Output of a DFT surrogate for materials that may not exist (not first-principles results)

SrBa2LaPd (P4/mmm) / ML-r2SCAN / formation energy from the elements -0.23 eV atom⁻¹